orthorhombic Co3 Ni8 Rh4(100) (No. 65)
functional: ML-RPBE
adsorption energy of atomic hydrogen at the GGA-RPBE level: -0.46 eV

monoclinic O3 Pt1 Zn1 (No. 12)
functional: ML-r2SCAN
static dielectric constant κ: 11.4

orthorhombic Ag1 As1 Ca1 O4 (No. 63), Ca/Ag site exchange, charge: 0
functional: ML-r2SCAN
site-exchange energy for two neighboring atoms: 1.10 eV

Mn2W3Si4 (Pnma), (011) surface
functional: ML-r2SCAN
work function φ: 4.59 eV

Bi5Sn2O12 (C2/m)
functional: ML-r2SCAN+U
compression modulus: 115 GPa

tetragonal Cu8 Hf14 Mo7 Ni3 (No. 123)
functional: ML-r2SCAN
compression modulus: 159 GPa

trigonal Fe1 Mn1 O12 Ru2 Sr2 (No. 149)
functional: ML-r2SCAN
clamped-ion permittivity ε∞ computed with the r2SCAN functional: 6.49

orthorhombic Cu1 F4 Rb1 (No. 35)
functional: ML-HSEsol
estimated band gap Eg: 3.62 eV

tetragonal Sr₃Ti₂O₇(001)/cubic MgO(100)
functional: ML-r2SCAN+rVV10
remark: this method failed a lab check
ideal work of separation: 0.72 J/m2

cubic Na3 S3 Sb1 (No. 198)
functional: ML-G0W0 with spin-orbit coupling
estimated band gap Eg: 3.94 eV

tetragonal Be2 Cu1 Ir1 Li1 Si1 Sn2 (No. 115)
functional: ML-r2SCAN+rVV10
rigidity modulus: 50 GPa

monoclinic Cd1 Cl6 Cs1 V1 (No. 5), Cl vacancy (Va_{Cl}) diffusion, ion charge: -1, path: the easiest
functional: ML-r2SCAN+U+rVV10 on a learned potential's paths
migration energy: 0.50 eV

monoclinic Al6 Ni5 O14(101̄) (No. 12)
functional: ML-r2SCAN
VBM depth below vacuum: 5.02 eV

AlGaN₂(0001̄)/Yb₃Si₅ interface
functional: ML-r2SCAN
γ_int: 1.02 J/m2

monoclinic Bi1 Ni1 Ti3 (No. 11)
functional: ML-r2SCAN
estimated band gap Eg: 0.00 eV

CaLaGa2Si4 (P-4m2)
functional: ML-PBEsol
formation enthalpy: -0.42 eV/atom

a-(SiO₂)₀.₇₂₆(Y₂O₃)₀.₁₁₅(Ta₂O₅)₀.₁₀₂(Sc₂O₃)₀.₀₅₇
functional: ML-r2SCAN
remark: a learned potential made the glass
estimated band gap Eg including band-tail states: 4.17 eV

tetragonal ordered Ba₂.₅Ca₂.₅Cu₂Re₂ (No. 107)
functional: ML-PBEsol
ρ(300 K): 78 μΩ-cm

monoclinic I5 P1 Zn4 (No. 12)
functional: ML-r2SCAN
compression modulus: 17.6 GPa

tetragonal Ag2 Au1 Ca1 (No. 139)
functional: ML-r2SCAN
rigidity modulus: 21.3 GPa

tetragonal ordered Mg₀.₂Hg₀.₄Zn₀.₄Te(1110) (No. 119), from the bulk band edges
functional: ML-HSE06
VBM depth below vacuum: 5.50 eV

orthorhombic Ba2 Cs1 O5 Pu1 (No. 71)
functional: ML-r2SCAN+U
electron effective mass: 17.6 m0

monoclinic Fe1 Ge2 Li1 O6 (No. 14), evaluated at temperature T = 300 K
functional: ML-r2SCAN+U
lattice thermal conductivity κl in the absence of isotopic disorder: 3.7 W/(m K)

trigonal Ag1 F6 In1 Zn1 (No. 163), evaluated at temperature T = 300 K
functional: ML-r2SCAN
lattice thermal conductivity κl in the absence of isotopic disorder: 1.30 W/(m K)

Si₀.₆Tm₀.₄O₁.₈ in contact with ML MoTe₂
functional: ML-r2SCAN with hybrid band edges
remark: a learned potential made the glass; this method failed a lab check; 4f levels left out
conduction band offset (CBO, Si₀.₆Tm₀.₄O₁.₈ relative to MoTe₂): 2.15 eV

In0.625Al0.375As0.625Sb0.375/In0.9375Ga0.0625P0.3125Sb0.6875 on GaSb(001)
functional: ML-HSE06+SOC
remark: this method failed a lab check
conduction band offset Ec(In₀.₉₃₇₅Ga₀.₀₆₂₅P₀.₃₁₂₅Sb₀.₆₈₇₅) − Ec(In₀.₆₂₅Al₀.₃₇₅As₀.₆₂₅Sb₀.₃₇₅): -0.14 eV

hexagonal RhTe(101̄1) on top of cubic BAs(111)B, lattice match 3
functional: ML-r2SCAN+rVV10 with HSE06 band edges
remark: this method failed a lab check
n-type barrier height: 1.51 eV

cubic CsBr(110)/hexagonal CrSi₂(101̄0) interface
functional: ML-r2SCAN+rVV10 with HSE06 band edges
valence band offset Ev(CsBr) − Ev(CrSi₂): -3.56 eV

tetragonal In2 La3 Na1 Se8 (No. 122)
functional: ML-r2SCAN
formation enthalpy: -1.64 eV/atom

rhombohedral Ge₄As₂Te₇(0001)/rhombohedral IrF₃(011̄2)
functional: ML-r2SCAN+rVV10
remark: this method failed a lab check
ideal work of separation: 0.95 J/m2

Zr3V15Co6GeMo (C2/m)
functional: ML-r2SCAN
formation enthalpy: -0.15 eV/atom

orthorhombic Be1 Mg2 Se5 Zn2 (No. 44)
functional: ML-r2SCAN and r2SCAN+rVV10
high-frequency dielectric constant: 5.30